Key facts about RbSi0.25Al0.75
• ML-estimated E_g: 0.87 electronvolts

The ML-estimated bandgap of K2SrSi2O6 is generally given as 6.59 electron volts.

At room temperature the ML-estimated bandgap of Ga1.33In0.67Se3 is approximately 2.28 electronvolts.

Exercise 4. Use the fact that the ML-estimated fundamental gap of Zr0.98Ti0.02H3CO5 is 5.99 eV.

The room-temperature ML-estimated bandgap in Ce0.05Eu0.95SO4 is 5.94 electronvolts.

# ML-estimated fundamental band gap of CsHfCuS3: 1.49 eV

For the model, Na2BaSiS4 (R3c) gets an ML-estimated band gap of 4.17 eV.

Na3PrSb2? ML-estimated E_g is 1.1 eV.

For the model, CaLa2Ti3Te10 gets an ML-estimated E_g of 0.18 eV.